Surrogate-model predictions:

According to ML-r2SCAN+U, Ba1 Co1 F6 Mn1 (P-3m1, no. 164) has a Debye temperature TD of 295 K. According to ML-DFT-r2SCAN, BaCa (Pm-3m) has a Debye temperature TD of 142 K. According to ML-DFT-HSE06, the (112) surface of Ca7GeN6 (Pbcn) (from the bulk band edges) has an EA of 0.38 eV. At the ML-DFT-r2SCAN level, O2 Sc1 (P2_1/c, no. 14) shows an electron Fröhlich parameter αe of 3.33. At the ML-r2SCAN shifted to the HSE06 gap level, Zn3Si2GeBi6O18 (P-1) shows a double refraction at long wavelengths of 0.057. At the ML-DFT-r2SCAN level, Ba2 Pt2 Zn1 (I4/mmm, no. 139) shows an unscreened free-carrier plasma energy ħω_p of 3.58 eV. According to ML-DFT-r2SCAN, Cu13 Ni3 (Pm, no. 6) has a reflectance (λ = 633 nm) of 67.5 %. At the ML-r2SCAN+U level, Ba1 Ni4 O8 (R-3m, no. 166) shows a phonon free energy Fph(1000 K) of -175 meV per atom.